# ML estimates

Q: What does ML-r2SCAN+rVV10 give for LiClO4·H2O in Pbca?
A: The electron effective mass is 0.65 electron masses.

Q: What does ML-r2SCAN with hybrid band edges give for Ga2AsP covered by amorphous Al0.6Si0.4O1.7 (remark: a learned potential made the glass; this method failed a lab check)?
A: The electron barrier is 2.69 eV.

Task: estimate the ML-r2SCAN result for NaSnPS4 in I4/mcm.
Answer: electron effective mass 0.52 electron masses

Task: estimate the ML-LDA result for the (321) surface of Ni3Mn in Pm-3n.
Answer: surface energy 2.73 J/m²

Task: estimate the ML-r2SCAN+rVV10 with HSE06 band edges result for the cubic CsF(100)/orthorhombic Bi2SiO5(100) heterojunction.
Answer: valence offset (film less substrate) -1.48 eV

Q: What does ML-r2SCAN give for a dilute Sn dopant in Mo in P4_132?
A: The heat of solution from its element is 0.24 eV.

Q: What does ML-r2SCAN+rVV10 give for GdYPd3B in P6/mmm?
A: The bulk modulus is 126 GPa.

Task: estimate the ML-r2SCAN result for BiO6Y3 in Ia-3 (remark: without LO-TO splitting).
Answer: highest zone-center phonon 559 cm⁻¹

Q: What does ML-r2SCAN+rVV10 give for a (101)-oriented surface of AlGa4SbTe8 in P-42m (from the bulk band edges)?
A: The ionization energy is 5.02 eV.

Task: estimate the ML-RPBE result for a (100)-oriented surface of Bi2CMg5 in I-4m2.
Answer: adsorption energy of H by RPBE -0.38 eV

Q: What does ML-r2SCAN give for a neutral Zn vacancy in MgScZn6 in Amm2 (Zn-rich)?
A: The formation energy is 0.58 eV.

Task: estimate the ML-r2SCAN+rVV10 with HSE06 band edges result for monolayer BiOBr on Ru(10-10) (remark: this method failed a lab check).
Answer: electron barrier -0.45 eV

Q: What does ML-r2SCAN give for amorphous Si0.75Zn0.17B0.08O1.79 (remark: a learned potential made the glass)?
A: The static dielectric constant is 4.68.

Q: What does ML-r2SCAN give for the Cu(P) alloy at 550 K?
A: The free energy of segregation to grain boundaries is -0.87 eV.

Q: What does ML-r2SCAN with HSE06 band edges give for a Tl-on-Ca antisite in CaF8Tl2 in C2/m (remark: further charges may be stable)?
A: The transition level above valence band (0/-1) is 3.93 eV.

Q: What does ML-r2SCAN+rVV10 with HSE06 band edges give for the orthorhombic AlGaN2(010) [wurtzite (10-10)]/cubic Si(111) heterojunction, lattice match 4?
A: The valence offset (film less substrate) is -2.22 eV.

Q: What does ML-r2SCAN+rVV10 give for amorphous Ge60Al40 oxynitride with 22% N (remark: a learned potential made the glass)?
A: The formation energy is -1.91 eV/atom.

Q: What does ML-r2SCAN give for a (110)-oriented surface of Au2PdSn4 in C2/m?
A: The surface energy is 0.70 J/m².

Task: estimate the ML-r2SCAN result for a (001)-oriented surface of CrMgO4 in P-1.
Answer: ionization energy 7.98 eV

Task: estimate the ML-r2SCAN result for CrHf/amorphous Al2O3 (remark: a learned potential made the glass).
Answer: unrelaxed work of separation 3.48 J/m²

Q: What does ML-r2SCAN give for a HfZn2/ZnSe(110) Schottky contact?
A: The interface energy is 0.50 J/m².

Task: estimate the ML-r2SCAN with HSE06 band edges result for a La3Se4/Si(001) Schottky contact, with interfacial P (remark: this method failed a lab check).
Answer: electron barrier 0.16 eV

Q: What does ML-r2SCAN give for ordered Hf0.5Ti0.5O2 in Cmmm (calculated at 300 K)?
A: The isotopically pure lattice thermal conductivity is 8.4 W/(m K).

Task: estimate the ML-PBEsol result for BaCoGe in Cmcm.
Answer: estimated band gap 0.00 eV